These calculated values have been blurred a little, so none is exact

Si substituting for In paired with a vacant In site in zinc-blende InP was studied in approximate HSE06 (remark: Si_In–v_In(+1) can rearrange into a lower defect; the host may rearrange around Si_In–v_In(+1); Si_In–v_In can rearrange into a lower defect; v_In(0) can rearrange into a lower defect; the host may rearrange around v_In(0); v_In can rearrange into a lower defect), where its energy released by the reaction Si_In(+1) + v_In(0) → Si_In–v_In(+1) equals 0.26 eV.
Within approximate HSE06, an O interstitial beside Mg replacing a Si atom in 4H-SiC is found to have a pair binding energy at total charge 0 of 1.71 eV.